Predictions of a model fitted to DFT for known or invented materials:

Within ML-r2SCAN+rVV10, K3Sc5Cu3AgS11 [Fdd2] is found to have a hydrostatic bulk modulus of 57 GPa.
KSi [P-43n] was studied in ML-DFT (r2SCAN), where its hydrostatic bulk modulus equals 19 GPa.
Nb3CrRu2 [No. 174] was studied in ML-DFT (r2SCAN), where its hydrostatic bulk modulus equals 231 GPa.
Within ML-r2SCAN+rVV10, Hg2MnTe3 [No. 9] is found to have a hydrostatic bulk modulus of 41 GPa.
AgV2S4 [No. 216] was studied in ML-DFT (r2SCAN), where its hydrostatic bulk modulus equals 88 GPa.
SnSb7 [No. 6] was studied in ML-r2SCAN+rVV10, where its hydrostatic bulk modulus equals 35 GPa.
Ni4CuAl5 [No. 123] was studied in ML-DFT (r2SCAN), where its hydrostatic bulk modulus equals 168 GPa.
TiPtGa [No. 62] was studied in ML-DFT (r2SCAN), where its hydrostatic bulk modulus equals 166 GPa.
SrY2Mg6Pt9 [P4/mmm] was studied in ML-DFT (r2SCAN), where its hydrostatic bulk modulus equals 113 GPa.
Cs3RbPb2Se6 [P1] was studied in ML-DFT (r2SCAN), where its hydrostatic bulk modulus equals 12 GPa.
Within ML-DFT (r2SCAN), Ti2Ir3In2 [No. 166] is found to have a hydrostatic bulk modulus of 169 GPa.
Within ML-DFT (r2SCAN), Ti6Rh5Pt [Immm] is found to have a hydrostatic bulk modulus of 202 GPa.
Within ML-DFT (r2SCAN), Ca8CuGa2 [No. 51] is found to have a hydrostatic bulk modulus of 25 GPa.
Within ML-r2SCAN+U, BaDyMn2O6 [R-3m] is found to have a hydrostatic bulk modulus of 166 GPa.
Within ML-DFT (r2SCAN), Mn9Al8Zn12Ru3 [No. 8] is found to have a hydrostatic bulk modulus of 109 GPa.
Mg4Ni2Mo3 [No. 55] was studied in ML-DFT (r2SCAN), where its hydrostatic bulk modulus equals 104 GPa.
LiMn2FeO6 [No. 12] was studied in ML-r2SCAN+U, where its hydrostatic bulk modulus equals 78 GPa.
C13H12AgN3O3 [No. 2] was studied in ML-r2SCAN+rVV10, where its hydrostatic bulk modulus equals 12 GPa.
Within ML-DFT (r2SCAN), In2Sb2Te5 [No. 164] is found to have a hydrostatic bulk modulus of 31 GPa.
Within ML-DFT (r2SCAN), Zr8Rh3Ag [Pnna] is found to have a hydrostatic bulk modulus of 124 GPa.
Tc4Si7 [Pnma] was studied in ML-DFT (r2SCAN), where its hydrostatic bulk modulus equals 217 GPa.
BaAcAl3O7 [Cmm2] was studied in ML-DFT (r2SCAN), where its hydrostatic bulk modulus equals 109 GPa.
Within ML-DFT (r2SCAN), CrMgP [Pnma] is found to have a hydrostatic bulk modulus of 80 GPa.
Y3CuAl2 [No. 65] was studied in ML-DFT (r2SCAN), where its hydrostatic bulk modulus equals 68 GPa.
Ba2Ta2Nb2ZnO9 [No. 115] was studied in ML-DFT (r2SCAN), where its hydrostatic bulk modulus equals 184 GPa.
Within ML-r2SCAN+U, Ta3W(AsO4)6 [No. 146] is found to have a hydrostatic bulk modulus of 48 GPa.
DyGe(SeO3)2Cl [No. 2] was studied in ML-r2SCAN+U, where its hydrostatic bulk modulus equals 45 GPa.
Li4TeSeF12 [No. 36] was studied in ML-DFT (r2SCAN), where its hydrostatic bulk modulus equals 32 GPa.
Within ML-r2SCAN+U, NiSn2Mg3(PO4)6 [No. 1] is found to have a hydrostatic bulk modulus of 83 GPa.
Within ML-DFT (r2SCAN), Sr6MgAl3Ga14 [No. 166] is found to have a hydrostatic bulk modulus of 52 GPa.
Ca4CuSnN2 [No. 139] was studied in ML-DFT (r2SCAN), where its hydrostatic bulk modulus equals 64 GPa.
Within ML-DFT (r2SCAN), Ca2Y7GaSi21Ir9 [Pm-3m] is found to have a hydrostatic bulk modulus of 140 GPa.